Estimates, from a fitted model

For each compound: ML-estimated enthalpy of formation [eV/atom]; ML-estimated thermal conductivity [W/(m K)]; ML-estimated volume per atom [Å³]
SmNdO3 = -3.77 2.1 15.19
Rb2GeCl6 = -1.66 0.9 27.2
Ge2Ru (Fm-3m) = -0.25 7.1 15.43
Au7Al3O2 = -0.68 17 15.55
HZnN (F-43m) = -0.25 11 11.10
CuH6SeO7 = -0.96 2.1 9.42
K3ScO3 = -2.36 2.1 19.04
Sn0.84Al0.16O2 = -2.13 23 11.33
Co2GeIr (Fm-3m) = -0.17 17 12.34
CuNO4 (I-4) = -0.31 3.2 13.21
SrTeH4O6 = -1.55 1.2 10.62
Co6CeC4 = -0.17 6.2 10.44
Ir0.603V0.067Se2 = -0.39 2.4 20.6
Pt2F = -0.37 35 14.44
Li8SiSe6 = -1.27 1.7 19.50
CsNCl4 = -0.75 0.67 29.1
Rh3In = -0.22 24 15.15
AuCs2 = -0.27 3.1 51.5
SrBr5 = -1.24 0.58 34.4
EuBr2 = -2.38 1.0 31.8
PtGa3 = -0.47 15 16.81
Gd0.94Y0.06NiO2.968 = -2.50 4.5 10.91
Fe2Pb2Na2O7 = -1.52 2.5 13.67
Ta0.88Re0.12 = -0.12 30 17.65